## ordered Bi2Te1.5S1.5 (Cm)
ML-r2SCAN results
conduction-band effective mass: 0.22 m_e